Surrogate-model predictions

diamond-cubic Ge (Fd$\bar{3}$m), migration of the Ga$_\text{Ge}$–Vac$_\text{Ge}$ pair, charge state -1; ML-HSE06; migration barrier 0.95 eV
HfSiO$_{4}$ (I4$_{1}$/amd), (Vac$_\text{Si}$–C$_\text{i}$) defect complex; ML-estimated HSE06 (remark: shallow levels aren't counted); transition level above valence band (+2/0) 2.59 eV
ZnTe (F-43m), Mg migration by the vacancy mechanism, zinc-blende, on Zn's site, paired with a vacancy of Zn, charge -2; estimated HSE06; migration barrier 1.25 eV
monoclinic Ga$_{2}$O$_{3}$, (W$_\text{Ga}$–Vac$_\text{Ga}$) defect complex; ML-HSE06 (remark: shallow levels aren't counted); transition level below conduction band (+2/+1) 2.98 eV
3C-SiC (F-43m), Te on Si's site next to interstitial Cu; ML-predicted HSE06; binding energy (positive if they attract) (Te_Si(+2) + Cu_i(-1) → Te_Si–Cu_i(+1)) 1.28 eV
SrTiO3 (I4/mcm), Mo migration by the interstitial mechanism, tetragonal, charge +2; ML-estimated HSE06; migration barrier 1.74 eV
HfZrO$_{4}$ (Pc), (Ga$_\text{O}$–Lu$_\text{Zr}$) defect complex, ordered alloy phase; estimated HSE06 (remark: shallow levels aren't counted); transition level above valence band (0/-1) 3.23 eV
α-quartz SiO$_{2}$, (P$_\text{Si}$–K$_\text{i}$) defect complex; surrogate HSE06; binding energy (positive if they attract) (P_Si(-1) + K_i(+1) → P_Si–K_i(0)) 2.17 eV
fluorite CeO$_{2}$, (Sn$_\text{Ce}$–Te$_\text{O}$) defect complex; ML-predicted HSE06 (remark: shallow levels aren't counted); transition level above valence band (+8/+6) 0.31 eV
cubic Y2O3 (Ia-3), Cu on Y's site next to F on O's site; surrogate HSE06; binding energy (positive if they attract) (between neutral defects) 4.58 eV
wurtzite GaN (P63mc), La on Ga's site next to P on N's site; estimated HSE06; binding energy (positive if they attract) (between neutral defects) -0.38 eV
β-Si$_{3}$N$_{4}$, (In$_\text{Si}$–C$_\text{i}$) defect complex; estimated HSE06; binding energy (positive if they attract) (In_Si(-1) + C_i(-1) → In_Si–C_i(-2)) -0.24 eV
wurtzite AlN (P63mc), Mn on Al's site next to interstitial H; ML-estimated HSE06 (remark: shallow levels aren't counted); transition level above valence band (+1/0) 1.53 eV
2H-MoS$_{2}$ (P6$_{3}$/mmc), (Al$_\text{Mo}$–Re$_\text{Mo}$) defect complex; ML-predicted HSE06 (remark: shallow levels aren't counted); transition level above valence band (-1/-2) 0.67 eV
ZrO2 (P21/c), Co migration by the interstitial mechanism, monoclinic, charge +1; estimated r²SCAN; migration barrier 2.81 eV
rutile SnO2 (P42/mnm), Hf on Sn's site next to Sb on Sn's site; surrogate HSE06; binding energy (positive if they attract) (between neutral defects) 0.07 eV
monoclinic HfO2 (P21/c), As on O's site next to In on Hf's site; ML-estimated HSE06; binding energy (positive if they attract) (between neutral defects) 2.58 eV
fluorite-type CaF$_{2}$ (Fm$\bar{3}$m), migration of the silicon interstitial, charge state +2; surrogate r²SCAN; migration barrier 1.5 eV
Si$_{2}$N$_{2}$O (Cmc2$_{1}$), (As$_\text{O}$–F$_\text{N}$) defect complex; ML-predicted HSE06; binding energy (positive if they attract) (As_O(0) + F_N(+2) → As_O–F_N(+2)) 0.7 eV
zinc-blende GaSb, (Mg$_\text{Ga}$–Ti$_\text{Ga}$) defect complex; ML-estimated HSE06; binding energy (positive if they attract) (Mg_Ga(-1) + Ti_Ga(+1) → Mg_Ga–Ti_Ga(0)) 0.24 eV
diamond cubic Si (Fd$\bar{3}$m), (As$_\text{Si}$–Cr$_\text{i}$) defect complex; surrogate HSE06; binding energy (positive if they attract) (As_Si(+1) + Cr_i(0) + e⁻ → As_Si–Cr_i(0)) 0.16 eV
Au (Fm-3m), Ta migration by the vacancy mechanism, fcc, on Au's site, paired with a vacancy of Au; surrogate r²SCAN; migration barrier 1.09 eV
rock-salt TaC (Fm$\bar{3}$m), migration of the Zn$_\text{C}$–Vac$_\text{C}$ pair; ML-r²SCAN; migration barrier 4.08 eV
rutile TiO$_{2}$ (P4$_{2}$/mnm), migration of the aluminum interstitial, charge state +1; ML-estimated r²SCAN; migration barrier 1.13 eV
θ-Al$_{2}$O$_{3}$ (C2/m), (N$_\text{O}$–F$_\text{i}$) defect complex; surrogate HSE06 (remark: shallow levels aren't counted); transition level above valence band (0/-1) 3.18 eV
Cu2O (Pn-3m), Al on Cu's site next to Fe on Cu's site; surrogate HSE06; binding energy (positive if they attract) (between neutral defects) 0.19 eV
wurtzite BeO, (P$_\text{O}$–Si$_\text{Be}$) defect complex; surrogate HSE06 (remark: shallow levels aren't counted); transition level above valence band (+4/+3) 0.45 eV
wurtzite ZnO (P6$_{3}$mc), migration of the fluorine interstitial, charge state +1; surrogate HSE06; migration barrier 1.85 eV
zinc-blende InP (F$\bar{4}$3m), migration of the Cl$_\text{P}$–Vac$_\text{P}$ pair, charge state +3; ML-r²SCAN; migration barrier 2.1 eV
hexagonal La$_{2}$O$_{3}$, (Cl$_\text{O}$–Si$_\text{La}$) defect complex; ML-estimated HSE06 (remark: shallow levels aren't counted); transition level above valence band (0/-2) 4.95 eV
InGaZnO4 (P2/m), Li on In's site next to Zr on In's site, an ordered alloy; ML-estimated HSE06 (remark: shallow levels aren't counted); transition level above valence band (+1/0) 0.37 eV
bixbyite Sc$_{2}$O$_{3}$ (Ia$\bar{3}$), migration of the bromine interstitial, charge state -1; ML-estimated r²SCAN; migration barrier 1.68 eV